Task: estimate the ML-DFT-r2SCAN result for Sr₃Ga₂Cu₇Ge₆ (space group #123).
Answer: bulk elastic modulus 80 GPa